The following values are all machine-learning estimates of the named functional's results, rather than calculations or measurements. Some random noise has been added.

Property: trap binding energy (last interstitial only, all species neutral, positive if trapped); system: the defect in diamond-cubic Ge (Fd-3m) made by adding an interstitial sodium atom to the vacancy-dopant cluster BV; surrogate hybrid DFT (HSE06) value: about 2.5 eV.
Result for the Pd_i defect at the interface of tungsten (bcc) on silicon(001) (remark: an idealized interface), surrogate DFT (r2SCAN) level, segregation energy: -1.5 eV.
Using surrogate hybrid DFT (HSE06), we find that the interstitial trapping energy for an interstitial cobalt atom held at a cluster of two Ga substituted next to a vacancy in diamond cubic Si (Fd-3m) (remark: all defects neutral) is 2.57 eV.
Evaluating the dopant segregation energy (best interface site relative to the semiconductor interior, negative if the interface is preferred) for the aluminum interstitial at the plane of contact between scandium trialuminide and silicon(110) (remark: an idealized interface) with surrogate DFT (r2SCAN) gives -3.0 eV.
In surrogate hybrid DFT (HSE06), the pair binding energy for neutral pair from neutral constituents (energy cost of separating the pair) associated with a Pt–Al defect pair (Pt$_{\mathrm{Ge}}$–Al$_{\mathrm{Ge}}$) in diamond-cubic Ge is 0.63 eV.
In the surrogate DFT (r2SCAN) description of ruthenium at an interstitial site where osmium meets silicon(111) (remark: an idealized interface), the segregation energy (minimum dopant energy over interface sites minus its energy within the semiconductor) is -2.2 eV.
The entry for niobium at an interstitial site at the junction of gadolinium disilicide (ThSi2 type) and silicon(110) (remark: an idealized interface) records the surrogate DFT (r2SCAN) interface segregation energy as -2.71 eV.
For an antimony dopant on a boron site neighboring the hydrogen interstitial in cubic BAs, we find the surrogate hybrid DFT (HSE06) binding energy (positive if they attract) (between neutral defects) to be 0.8 eV.
Surrogate hybrid DFT (HSE06) puts the incremental binding energy (separate cluster and interstitial minus the combined complex, all neutral) for a vacancy decorated with four Ga on adjacent substitutional sites in Ge (germanium) after capturing palladium at an interstitial site at about 3.3 eV.
The surrogate r2SCAN+rVV10 result for the interfacial work of separation (both surfaces relaxed, impurity retained by the one that binds it more strongly) of an overlayer of zinc(0001) on Al-terminated Ti2AlC(0001) with nitrogen at 0.33 monolayer coverage at the buried interface (remark: this method has passed no lab check, and failed one on pairs that react) is 1.17 J/m².
If you need the interfacial segregation energy (energy at the preferred interface site, taking the semiconductor interior as zero) for a single oxygen interstitial located at the SiGe(001)/nickel arsenide boundary (remark: an idealized interface), surrogate DFT (r2SCAN) gives -1.0 eV.
